Properties predicted by machine learning (not first-principles results):

With ML-r2SCAN, we obtain for the (150) surface of Sn3SiSe2 (Immm) a work function of 4.21 eV. Calculations on InS(SH) (Pmn2₁) with ML-r2SCAN yield an electronic permittivity of 6.09. Calculations on 1L-BiOI contacted by NbC(100) with ML-r2SCAN+rVV10 with HSE06 band edges (remark: this method failed a lab check) yield an electron barrier of -0.58 eV. Calculations on AlZn7In4Tc8Sn28 (Fm-3m) with ML-r2SCAN yield a shear modulus of 40.1 GPa. Calculations on amorphous Si53Al41Y6 oxynitride with 46% N with ML-r2SCAN+rVV10 (remark: a learned potential made the glass) yield a density of 3.11 g/cm³. Calculations on the GaAs₀.₆₈₇₅Sb₀.₃₁₂₅/AlAs₀.₅₆₂₅Sb₀.₄₃₇₅ heterojunction, strained to In₀.₃₇₅Al₀.₆₂₅As (001) with ML-HSE06 + spin-orbit coupling (remark: this method failed a lab check) yield an electron barrier from the first layer into the second of 0.40 eV. Calculations on the (100) surface plane of FeAlGe (Fdd2) with ML-r2SCAN yield a work function of 4.43 eV. Calculations on a neutral missing Te atom in MgCu₃Te₄ (P4̄3m) (tellurium chemical potential at its upper limit) with ML-r2SCAN+rVV10 yield a formation energy of 1.78 eV.